Machine-learning estimates for real and hypothetical materials

Calculations on the cubic Ir(100)/monoclinic AlGa3N4(010) [wurtzite (11-20)] interface with ML-r2SCAN+rVV10 with HSE06 band edges (remark: this method failed a lab check) yield an n-type Schottky barrier height of 1.72 eV. With ML-DFT (r2SCAN), we obtain for Er3CuSiS7 in P63 an electronic part of the relative permittivity at the r²SCAN level of 6.91. With ML-DFT (PBEsol), we obtain for the (10-13) surface of Mn2Cd4Re2Mo16C15 in P3m1, #156 a γ_surf of 2.30 J/m². Calculations on cobalt on the cadmium site in Cu2CdSiTe2S2 in Fmm2, #42 with ML-hybrid DFT (HSE06) (remark: further charges may be stable) yield a charge-state transition level (1+/0) referenced to the VBM of 0.01 eV. Calculations on a dilute Sb solute in fcc Pd with ML-DFT (r2SCAN) yield an E_sol relative to the pure solute element of -1.73 eV. Calculations on PoTe2 in P2/c, #13 with ML-HSE06, on the structure from r2SCAN+D4 yield an optical dielectric constant ε_∞ calculated with HSE06 of 25.3. Calculations on TlPb8O4Br9 in P4/n, #85 with ML-r2SCAN+U yield a shear modulus G of 11.0 GPa. With ML-DFT (r2SCAN), we obtain for the MoSi2–CdSe(000-1) interface an energy per unit interface area of 1.83 J/m².